Approximate values from a learned model for possibly hypothetical materials (not simulated directly)

V(110) on Ta2C(01−11) (anti-CdI2 structure) by ML-r2SCAN+rVV10 (remark: this method failed a lab check) -> work of separation (WoS) 4.7 J/m^2
Ir(111) on NiGe(011) (MnP structure) by ML-r2SCAN+rVV10 (remark: this method failed a lab check) -> work of separation (WoS) 3.1 J/m^2